Output of a DFT surrogate

We ran ML-DFT (r2SCAN) on ErSn2BiSe3S4 [P-1, No. 2] and found that its average electron effective mass is 0.44 mₑ.
We ran ML-r2SCAN+rVV10 on C12H21BrO3 [P-1, No. 2] and found that its average electron effective mass is 7.7 mₑ.
We ran ML-DFT (r2SCAN) on NaSb(SO4)2 [P-3, No. 147] and found that its average electron effective mass is 2.40 mₑ.
When TlCu2ICl2 [P2_1/m, No. 11] is calculated with ML-r2SCAN+rVV10, the average electron effective mass is 0.56 mₑ.